ML-DFT (r2SCAN) predicts that hexagonal potassium hexafluorogermanate in P6_3mc, hexagonal has a clamped-ion permittivity ε∞ computed with the r2SCAN functional of 1.97.